Values estimated by a neural network for real and hypothetical materials:

Q: What does ML-r2SCAN give for a (001) slab of Nb₂Mo₂O₁₁ (space group Cm, No. 8)?
A: The IP is 8.4 eV.

Q: What does ML-r2SCAN+U+rVV10 give for the (10-1) surface of TiTaO3 (space group P21/c)?
A: The IP is 3.8 eV.

Task: estimate the ML-r2SCAN result for a (210) slab of Cs₄TbAlSb₄ (space group Pnma, No. 62) (remark: 4f levels left out).
Answer: IP 3.0 eV

Q: What does ML-r2SCAN give for a (001) slab of RbTiVO₅ (space group Pnma, No. 62)?
A: The IP is 5.8 eV.

Task: estimate the ML-r2SCAN result for the (011) surface of Ca2SiS4 (space group P21/m).
Answer: IP 5.4 eV

Q: What does ML-r2SCAN give for a (201̄) slab of CaSnGeO₅ (space group P2₁/m, No. 11)?
A: The IP is 6.4 eV.

Q: What does ML-r2SCAN give for a (010) slab of BaSnAsP (space group Cc, No. 9)?
A: The IP is 4.1 eV.

Task: estimate the ML-r2SCAN result for a (100) slab of NaTlInF₅ (space group Pmn2₁, No. 31).
Answer: IP 6.9 eV

Q: What does ML-r2SCAN give for a (110) slab of Li₂MnTiO₄ (space group P4₁22, No. 91)?
A: The IP is 3.7 eV.

Q: What does ML-r2SCAN+rVV10 give for a (110) slab of Ba₂SrTi₃O₉ (space group Pm3̄m, No. 221)?
A: The IP is 6.3 eV.

Task: estimate the ML-r2SCAN result for the (110) surface of Ga4SiSe4 (space group I-4).
Answer: IP 5.7 eV

Task: estimate the ML-r2SCAN+rVV10 result for a (102) slab of AgHg₂GaTe₄ (space group I4̄2m, No. 121).
Answer: IP 5.2 eV

Q: What does ML-r2SCAN give for a (111) slab of TcPO₅ (space group C2/c, No. 15)?
A: The IP is 7.0 eV.

Q: What does ML-r2SCAN give for a (101̄0) slab of RaGa₁₂O₁₉ (space group P6₃mc, No. 186)?
A: The IP is 5.6 eV.

Task: estimate the ML-r2SCAN result for a (100) slab of La₂Be₂ZrO₇ (space group P4̄2₁m, No. 113).
Answer: IP 5.6 eV

Q: What does ML-r2SCAN give for a (011) slab of K₃AgHgSb₂ (space group Pc, No. 7)?
A: The IP is 3.0 eV.

Q: What does ML-r2SCAN+rVV10 give for a (311) slab of Ra₂HoAsO₆ (space group Fm3̄m, No. 225) (remark: 4f levels left out)?
A: The IP is 4.4 eV.

Task: estimate the ML-r2SCAN+rVV10 result for a (100) slab of BiCdO₂Cl (space group P2₁/m, No. 11).
Answer: IP 7.2 eV

Q: What does ML-r2SCAN+rVV10 give for a (011̄8) slab of BiSb₃S₆ (space group R3m, No. 160)?
A: The IP is 5.3 eV.

Q: What does ML-r2SCAN give for a (201) slab of calcium fluoride (CaF₂) (space group P4/mmm, No. 123)?
A: The IP is 8.2 eV.

Q: What does ML-r2SCAN+rVV10 give for a (001) slab of Zn₄SiS₆ (space group C222, No. 21)?
A: The IP is 6.2 eV.

Task: estimate the ML-r2SCAN result for the (310) surface of ZnFe2O4 (space group Fd-3m).
Answer: IP 5.4 eV

Q: What does ML-r2SCAN give for a (110) slab of ZnGeSb₂ (space group I4̄2d, No. 122)?
A: The IP is 4.7 eV.

Q: What does ML-r2SCAN+rVV10 give for the (010) surface of RbNaCa2Cl6 (space group R3)?
A: The IP is 7.2 eV.

Q: What does ML-r2SCAN give for a (102̄) slab of Ca₂MgSc₂HfO₈ (space group P2₁/c, No. 14)?
A: The IP is 5.3 eV.

Q: What does ML-r2SCAN+rVV10 give for a (112̄4) slab of SrCaSi₂Ag₄O₈ (space group P3̄1c, No. 163)?
A: The IP is 5.1 eV.

Q: What does ML-r2SCAN give for the (01-18) surface of Ca4GeTe5 (space group R-3m)?
A: The IP is 4.7 eV.

Task: estimate the ML-r2SCAN result for a (001) slab of LiPrMo₂O₈ (space group C2/c, No. 15) (remark: 4f levels left out).
Answer: IP 7.7 eV

Q: What does ML-r2SCAN give for a (001) slab of Rb₄Li₃CuTe₂S₈ (space group P4₂/mcm, No. 132)?
A: The IP is 3.4 eV.

Q: What does ML-r2SCAN give for a (110) slab of ZnFe₃Cr₈O₁₆ (space group P4̄m2, No. 115)?
A: The IP is 3.6 eV.

Task: estimate the ML-r2SCAN result for the (010) surface of CsK3S10 (space group P21/c).
Answer: IP 4.4 eV

Q: What does ML-r2SCAN give for the (11-1) surface of ThSiC2 (space group P21/c)?
A: The IP is 3.6 eV.